ML estimates for known or invented materials (not first-principles results)

Pt2B(0001) [P63/mmc] on top of BaSiF6(11-20) [R-3m] by ML-r2SCAN+rVV10 with HSE06 band edges (remark: this method failed a lab check) → barrier height ΦBn 4.65 eV
NiTe2(0001) [P-3m1] on top of AgCoO2(10-10) [P63/mmc] by ML-r2SCAN+rVV10 with HSE06 band edges (remark: this method failed a lab check) → barrier height ΦBn 1.16 eV
LiPd(0001) [P-6m2] on top of HfO2(010) [Pbca] by ML-r2SCAN+rVV10 with HSE06 band edges (remark: this method failed a lab check) → barrier height ΦBn 1.26 eV
I4/mmm Gd2BiO2(001) on C2/c ZnSiO3(010) by ML-r2SCAN+rVV10 with HSE06 band edges (remark: this method failed a lab check; 4f levels left out) → barrier height ΦBn 0.77 eV
ScRh3(110) [Pm-3m] on top of MgGeN2(010) [Pna21] by ML-r2SCAN+rVV10 with HSE06 band edges (remark: this method failed a lab check) → barrier height ΦBn 1.87 eV
Pnma Ir3Si4(100) on I41/a NbO2(101), fit 2 by ML-r2SCAN+rVV10 with HSE06 band edges (remark: this method failed a lab check) → barrier height ΦBn 0.40 eV
Pt2Si(100) [I4/mmm] on top of BaAgP(10-10) [P63/mmc] by ML-r2SCAN+rVV10 with HSE06 band edges (remark: this method failed a lab check) → barrier height ΦBn 0.72 eV
Fm-3m Pd(110) on I-42m Cu2CdGeTe4(001) by ML-r2SCAN+rVV10 with HSE06 band edges (remark: this method failed a lab check) → barrier height ΦBn 0.29 eV
In(101) [I4/mmm] on top of Ba2PdF6(100) [Cmce] by ML-r2SCAN+rVV10 with HSE06 band edges (remark: this method failed a lab check) → barrier height ΦBn 0.90 eV
TiRu(111) [Pm-3m] on top of CaS(100) [Fm-3m] by ML-r2SCAN+rVV10 with HSE06 band edges (remark: this method failed a lab check) → barrier height ΦBn 0.63 eV
HoHg(111) [Pm-3m] on top of MoSe2(0001) [P63/mmc] by ML-r2SCAN+rVV10 with HSE06 band edges (remark: this method failed a lab check; 4f levels left out) → barrier height ΦBn 0.48 eV
NbP(001) [I41md] on top of CdSiAs2(110) [I-42d] by ML-r2SCAN+rVV10 with HSE06 band edges (remark: this method failed a lab check) → barrier height ΦBn 0.86 eV